These calculated values have been blurred a little, so none is exact.

Approximate HSE06 puts the transition level below conduction band (+4/+2) for Cl on O's site next to interstitial H in monoclinic ZrO2 (P21/c) at about 4.81 eV.
Approximate r²SCAN binding energy (positive if they attract) (La_Hf(-1) + Si_Hf(+1) → La_Hf–Si_Hf(0)) for a complex of a Si antisite on the Hf site and La incorporated on the Hf sublattice in hafnon (hafnium orthosilicate): 0.82 eV.
When Be in place of Ge or Si at the interface of Si0.5Ge0.5 on Si(001) (1.69×10¹⁴ per cm²) (remark: the alloy is an ordered stand-in) is treated with approximate HSE06, the energy relative to the main interface site (in place of Si, in the interior of Si) is 0.59 eV.
The approximate HSE06 prediction for the binding energy (positive if they attract) (v_Ge(-2) + F_i(-1) → v_Ge–F_i(-3)) of a vacancy of Ge next to interstitial F in diamond-cubic Ge (Fd-3m) is about 0.85 eV.
With exchange and correlation described by approximate HSE06, the migration barrier (within the (1 0 0) plane) for S migration by the interstitial mechanism in ZrO2 (P21/c, monoclinic, charge +2) is 2.27 eV.
Approximate HSE06 puts the migration barrier (within the (-1 0 2) plane) for migration of the Sn interstitial in monoclinic hafnia (P21/c, +4 charge state) at about 2.7 eV.
What does approximate HSE06 give for the migration barrier (in all three dimensions) of diffusion of the O_F-V_F complex in orthorhombic yttrium trifluoride (Pnma, neutral)? about 0.4 eV.
